Learned estimates of DFT results for possibly hypothetical materials

According to ML-r2SCAN+rVV10, the neutral point defect Va_Hf in Hf₇Ni₃Se₁₁O₇ [Immm, no. 71] (at the Hf-rich extreme) has a formation enthalpy of 9.07 eV. According to ML-HSE06 + spin-orbit coupling, the Zn₀.₈₇₅Mg₀.₁₂₅Se/Al₀.₁₂₅Ga₀.₈₇₅As heterojunction (substrate: In₀.₁₂₅Al₀.₈₇₅As(001)) (remark: this method failed a lab check) has a VBM of the first layer relative to the second layer of -0.99 eV. According to ML-r2SCAN+rVV10, niobium (110) on Ta-terminated tantalum diboride (0001) (remark: this method failed a lab check) has a work of separation of 5.20 J m-2. At the ML-DFT (r2SCAN) level, Na3In4FeSe5S4 [Pnma] (temperature: 300) shows an isotopically pure average lattice thermal conductivity at 300 K (r2SCAN, BTE) of 0.95 W/m·K. At the ML-DFT (r2SCAN) level, Ba₃Zn₂In₄ (100) [C2/m, no. 12] shows a work function of 2.48 eV. According to ML-r2SCAN+rVV10 with HSE06 band edges, the hafnium (101̄0)–1L-phosphorene interface (remark: this method failed a lab check) has an n-type SBH of 1.01 eV. At the ML-r2SCAN+rVV10 level, copper (111) on scandium phosphate (100) (remark: this method failed a lab check) shows a work of separation of 0.64 J m-2. At the ML model of a dielectric-dependent hybrid + spin-orbit coupling level, the SrHf₀.₂₅Ge₀.₇₅O₃/LaAl₀.₂₅Sc₀.₇₅O₃ heterojunction (substrate: AgNb₀.₇₅Sb₀.₂₅O₃(001)) (remark: this method failed a lab check) shows a CBM of the second layer relative to the first layer of 1.91 eV. At the ML-r2SCAN with HSE06 band edges level, the point defect Va_S in LiTaS₃ [Cmcm, no. 63] (at the defect's most favorable μ limit) (remark: further charges may be stable) shows a defect formation energy E^f for a mid-gap Fermi level of 0.32 eV. According to ML-r2SCAN+rVV10 with HSE06 band edges, I-42d CuGaTe2(110) on Pmn21 Cu3AsS4(110) has a VBM of the film relative to the substrate of 0.40 eV. According to ML-DFT (r2SCAN), 4H-SiC (0001̄) with a trivanadium silicide overlayer has an interfacial energy of 1.97 J m-2. According to ML-r2SCAN+U, CsTiBiO4 [Imma] has a hole effective mass of 2.29 m_e. According to ML-DFT (r2SCAN), Be₅Te₈ [P3̄m1, no. 164] has a shear modulus G of 16.6 GPa. At the ML-DFT (r2SCAN) level, Hf₃TlC (310) [Pm3̄m, no. 221] shows a work function of 3.65 eV. At the ML model of a dielectric-dependent hybrid + spin-orbit coupling level, the sodium niobate/CaZr₀.₇₅Ti₀.₂₅O₃ heterojunction (substrate: SrTiO₃(001)) (remark: this method failed a lab check) shows a CBM of the second layer relative to the first layer of 1.38 eV. At the ML-r2SCAN+rVV10 level, a bilayer of MoSiTe₃ (remark: this method failed a lab check) shows a work of separation of 0.304 J m-2. According to ML-DD-RSH-CAM, the point defect Va_O in La₃TaO₇ [C222₁, no. 20] (remark: further charges may be stable) has an acceptor ionization energy (0/-) of 5.20 eV. At the ML-r2SCAN with HSE06 band edges level, the point defect Zr_La in LaGa₃O₆ [Pna2₁, no. 33] (remark: further charges may be stable) shows a (+/0) donor level above the valence band of 4.49 eV. According to ML-DFT (r2SCAN), ZnFeCoP₂ [I4̄m2, no. 119] has a ħω_p of 3.65 eV. At the ML-DFT (r2SCAN) level, RbBe2AlH8 [P63/mmc] shows an optical dielectric constant of 2.85. At the ML-DFT (r2SCAN) level, SrLaPd₄Pt₄ (001) [P4/nmm, no. 129] shows a surface energy γ of 1.20 J m-2. At the ML-DFT (r2SCAN) level, Ca and Pd on each other's sites in CaLaPd2P2 [P63/mmc] (charge: 0) shows a close anti-site pair energy of 3.09 eV. According to ML-r2SCAN+rVV10, glassy As₂₁Nb₁₈Se₃₁Te₃₀ (remark: a learned potential made the glass) has an elastic modulus of 24.1 GPa. According to ML-r2SCAN with HSE06 band edges, the point defect Na_Ca in Ca₃SiO [Pnma, no. 62] (at the defect's most favorable μ limit) (remark: further charges may be stable) has a defect formation energy E^f for a mid-gap Fermi level of 0.15 eV. At the ML-DFT (r2SCAN) level, La₂MgIr₃Sn₄ [P4̄m2, no. 115] shows a ħω_p of 3.84 eV. According to ML-r2SCAN with HSE06 band edges, the point defect Pd_Zn in Zn₅Se₄S [R3m, no. 160] (remark: further charges may be stable) has a (+/0) donor level above the valence band of 0.26 eV. At the ML-HSE06 + spin-orbit coupling level, GaAs0.5625P0.4375/ZnS0.1875Se0.8125 on GaAs(001) (remark: this method failed a lab check) shows a VBM of the first layer relative to the second layer of 0.82 eV. According to ML-r2SCAN+rVV10, TlGaO₂ [P2₁/m, no. 11] has a bulk modulus of 63 GPa. According to ML-DFT (r2SCAN), MgIn₄Ti₅N₁₀ (011̄2) [P3m1, no. 156] has a surface energy γ of 1.18 J m-2. According to ML-HSE06 + spin-orbit coupling, the gallium antimonide/InP₀.₅Sb₀.₅ heterojunction (substrate: In₀.₃₇₅Al₀.₆₂₅Sb(001)) (remark: this method failed a lab check) has a CBM of the second layer relative to the first layer of -0.22 eV. At the ML-DFT (r2SCAN) level, Ir2P on SiGe(001) shows an interfacial energy of 0.25 J m-2. At the ML-DFT (r2SCAN) level, glassy Ge₀.₈₁Al₀.₁₅Zn₀.₀₄O₁.₈₈₅ (remark: a learned potential made the glass) shows a static relative permittivity ε_r of 6.41.